Learned estimates of DFT results for possibly hypothetical materials (not simulated directly):

Calculations on Cu and Sn on each other's sites in kiddcreekite (WSnCu6S8) (charge: 0) with ML-r2SCAN yield a formation energy of a close antisite pair of 2.31 eV.

With ML-r2SCAN, we obtain for Gd and Au on each other's sites in Au9GdLa2O18 (C2/m) (charge: 0) a formation energy of a close antisite pair of 2.34 eV.

Calculations on Ge and Fe on each other's sites in FeGe3 (I4/mmm) (charge: 0) with ML-r2SCAN yield a formation energy of a close antisite pair of 1.93 eV.

With ML-r2SCAN, we obtain for Cr and Mn on each other's sites in Cr6Mn (Cmcm) (charge: 0) a formation energy of a close antisite pair of 0.02 eV.

Calculations on La and Ca on each other's sites in SnCrLaCaO6 (Pc) (charge: 0) with ML-r2SCAN+rVV10 yield a formation energy of a close antisite pair of 0.20 eV.

Calculations on Al and Ti on each other's sites in titanium trialuminide (I4/mmm) (charge: 0) with ML-r2SCAN yield a formation energy of a close antisite pair of 2.28 eV.

Calculations on Na and U on each other's sites in U2Na5S4ICl8 (Immm) (charge: 0) with ML-r2SCAN+rVV10 yield a formation energy of a close antisite pair of 2.07 eV.

Calculations on I and Pb on each other's sites in Pb2RbIO6 (Pbcm) (charge: 0) with ML-r2SCAN yield a formation energy of a close antisite pair of 2.06 eV.